K4Si4Ni6O15 [P63/mcm] by ML-r2SCAN+U and HSE06 => total IR intensity 16052 km/mol
Ba4AuSbO8 [Cmmm] by ML-r²SCAN => total IR intensity 9356 km/mol
tetragonal PrAsO4 [I41/amd, No. 141] by ML-r²SCAN => total IR intensity 4111 km/mol
triclinic Sr2MgMoO6 by ML-r2SCAN+U and HSE06 => total IR intensity 10603 km/mol
rhombohedral ScIn(BO3)2 [R-3, No. 148] by ML-r²SCAN => total IR intensity 9721 km/mol
cubic InAsP [P213, No. 198] by ML-r²SCAN => total IR intensity 524 km/mol
orthorhombic SrCaCr3Te10P2O3 [Fdd2, No. 43] by ML-r2SCAN+U and HSE06 => total IR intensity 6755 km/mol
monoclinic BaVF5 [C2/c, No. 15] by ML-r2SCAN+U and HSE06 => total IR intensity 2274 km/mol
Cu3VTe3Se [R3m] by ML-r²SCAN => total IR intensity 200 km/mol
AcSnF7 [P21] by ML-r²SCAN => total IR intensity 2256 km/mol
monoclinic Sr10Ge6Sb3N11 [P21, No. 4] by ML-r²SCAN => total IR intensity 20713 km/mol
Ca2SnSe3 [Immm] by ML-r2SCAN+rVV10 and r2SCAN => total IR intensity 2414 km/mol
tetragonal Ag2PdF6 [P42/mnm, No. 136] by ML-r²SCAN => total IR intensity 1585 km/mol
Zn3Te2O [Cc] by ML-r2SCAN+rVV10 and r2SCAN => total IR intensity 2216 km/mol
triclinic Ra4ThZr2SnO12 [P-1, No. 2] by ML-r²SCAN => total IR intensity 21013 km/mol
orthorhombic V2O2(AsO4) [P212121, No. 19] by ML-r2SCAN+U and HSE06 => total IR intensity 9840 km/mol